Surrogate-model predictions

{"formula": "cubic C (100)/bixbyite Lu₂O₃ (100)", "xc": "ML-r2SCAN+rVV10", "interface separation energy [J m-2]": 1.57}
{"formula": "cubic BaF₂ (111)/tetragonal BaCu₂O₂ (100)", "xc": "ML-r2SCAN+rVV10", "interface separation energy [J m-2]": 0.56}
{"formula": "hexagonal Hf (0001)/orthorhombic Pb₂OClF (001)", "xc": "ML-r2SCAN+rVV10", "remark": "this method failed a lab check: work of separation", "interface separation energy [J m-2]": 2.04}
{"formula": "orthorhombic perovskite NdScO₃ (100)/orthorhombic Sr₂Ta₂O₇ (010)", "xc": "ML-r2SCAN+rVV10", "interface separation energy [J m-2]": 1.29}
{"formula": "Ba (110)/Sr-terminated SrVO₃ (001)", "xc": "ML-r2SCAN+rVV10", "remark": "this method has passed no lab check, and failed one on pairs that react", "work of interfacial separation per unit area [J m-2]": 0.79}
{"formula": "cubic Ir (100)/body-centered cubic Ta (111)", "xc": "ML-r2SCAN+rVV10", "interface separation energy [J m-2]": 6.22}
{"formula": "CsCl-type TbMg (110)/cubic TmMg (100)", "xc": "ML-r2SCAN+rVV10", "interface separation energy [J m-2]": 2.07}
{"formula": "post-perovskite CaPtO₃ (010)/orthorhombic Cu₂CdGeS₄ (010)", "xc": "ML-r2SCAN+rVV10", "interface separation energy [J m-2]": 0.85}
{"formula": "cubic AgCl (100)/B3 BeTe (110)", "xc": "ML-r2SCAN+rVV10", "interface separation energy [J m-2]": 0.76}
{"formula": "hexagonal Pr (0001)/cubic LaTe (100)", "xc": "ML-r2SCAN+rVV10", "interface separation energy [J m-2]": 1.24}
{"formula": "Mn5Si3-type Ti₅Si₃ (0001)/cubic Cs₂SnCl₆ (111)", "xc": "ML-r2SCAN+rVV10", "remark": "this method failed a lab check: work of separation", "interface separation energy [J m-2]": 1.97}
{"formula": "cubic Ca (111)/cubic LaB₆ (111)", "xc": "ML-r2SCAN+rVV10", "interface separation energy [J m-2]": 1.61}
{"formula": "orthorhombic YGe₃ (001)/orthorhombic K₂PtS₂ (011)", "xc": "ML-r2SCAN+rVV10", "remark": "this method failed a lab check: work of separation", "interface separation energy [J m-2]": 0.52}
{"formula": "Fd-3m Co3O4(110) on R-3m NaInS2(10-14)", "xc": "ML-r2SCAN+rVV10", "interface separation energy [J m-2]": 1.13}
{"formula": "antifluorite Ir₂P (111)/trigonal La₂O₂S (0001)", "xc": "ML-r2SCAN+rVV10", "remark": "this method failed a lab check: work of separation", "interface separation energy [J m-2]": 1.64}
{"formula": "Fd-3m YNi2(110) on P6/mmm TiB2(10-11)", "xc": "ML-r2SCAN+rVV10", "interface separation energy [J m-2]": 3.84}